Estimates, from a fitted model

ML-estimated melting temperature [K]
Ta0.591K0.394S2: 1100
Ba2Ca2Bi2S (I4/mmm): 1600
BaGaSn: 1200
Li3AsSe3: 810
SmGdCd2S2O11: 1400
NBr3: 250
PRh: 1500
TlIrBr4: 660
ScBr3 (scandium tribromide): 1000
SiTe2O8: 1100
Na4Ag6Te5: 1000
TaCl2: 1100
KMg: 550